Neural-network predictions for materials that may not exist.

When a neutral vacant Ge site in germanium disulfide [I-42d] (under germanium-rich conditions) is calculated with ML-r2SCAN, the energy of formation is 2.82 eV. When a PdBi(110) slab [I41md] is calculated with ML-r2SCAN, the surface energy σ is 0.64 J/m². When Pt5Zn2Si [Im-3m] is calculated with ML-r2SCAN, the ΔE_f is -0.58 eV atom⁻¹. We ran ML-r2SCAN on an Y3W(010) slab [Cmcm] and found that its ΔE_ads(NH3) at the r²SCAN level is -0.91 eV. We ran ML-r2SCAN on a K3TaSe4(110) slab [I-43m] and found that its surface energy σ is 0.23 J/m². When a substitutional Mg impurity at the Cu site in AgCuCdSiS4 [I-4] is calculated with ML-r2SCAN with HSE06 band edges (remark: further charges may be stable), the ε(0/1+) − E_v is 2.09 eV. We ran ML-r2SCAN+rVV10 on amorphous Ge14W10Se76 (remark: a learned potential made the glass) and found that its per-atom formation energy is -0.21 eV atom⁻¹. When the GaSb/InAlAs (25% In) heterojunction, coherently strained to (110)-oriented AlP0.25Sb0.75 is calculated with ML-HSE06 + SOC (remark: this method failed a lab check), the CBM of the second layer relative to the first layer is -0.17 eV.